These calculated values have been blurred a little, so none is exact

At the approximate HSE06 level, an interstitial Cu atom and the Sc_Hf substitutional defect on neighbouring sites in monoclinic HfO2 [P21/c] shows a binding energy for Sc_Hf(-1) + Cu_i(-1) → Sc_Hf–Cu_i(-2) of 0.12 eV.

At the approximate HSE06 level, a complex of a Ca atom occupying a Zr site and Sc replacing a Zr atom in monoclinic ZrO2 [P21/c] shows a binding energy when E_F lies at mid-gap of -0.23 eV.